Estimates from a network trained on simulations for real and hypothetical materials.

## boron sulfide (Cc)
ML-DFT-r2SCAN results
electronic part of the relative permittivity (εel): 6.42

## tin monosulfide (Cmc21)
ML-DFT-r2SCAN results
clamped-ion permittivity ε∞ computed with the r2SCAN functional: 12.0

## LuO2 (P42/mnm)
ML-DFT-HSE06 results
electronic part of the relative permittivity (εel): 3.62

## FeAl2SiO4(OH)4 (I41/a)
ML-DFT-r2SCAN results
clamped-ion permittivity ε∞ computed with the r2SCAN functional: 3.05

## K2CuP3S9 (P21/c)
ML-DFT-r2SCAN results
clamped-ion permittivity ε∞ computed with the r2SCAN functional: 4.42

## Sr3Er4O9 (R32)
ML-DFT-r2SCAN results
electronic part of the relative permittivity (εel): 3.70

## Ba3ScCoSe3S3 (P21/c)
ML-DFT-HSE06 results
electronic part of the relative permittivity (εel): 6.23

## Al27AsP26 (F-43m)
ML-DFT-r2SCAN results
clamped-ion permittivity ε∞ computed with the r2SCAN functional: 7.28